Calculated results with some random noise added

{"compound": "wurtzite ZnO", "system": "Mg replacing a Zn atom next to N substituting for O", "method": "approximate HSE06", "position of the 0/-1 level above the VBM [eV]": 1.3}
{"compound": "monoclinic ZrO2", "system": "La_Zr-Mg_Zr pair", "method": "approximate HSE06", "remark": "the host may rearrange around La_Zr–Mg_Zr(0); the host may rearrange around La_Zr–Mg_Zr(-1)", "0/-1 level, VBM-referenced [eV]": 1.77}
{"compound": "4H-SiC", "system": "Be_Si-P_C pair", "method": "approximate HSE06", "complex binding energy for total charge -1 [eV]": 1.71}
{"compound": "w-AlN", "system": "Mg_Al-Mg_Al complex", "method": "approximate HSE06", "thermodynamic charge transition level (-1/-2) from the valence band [eV]": 2.04}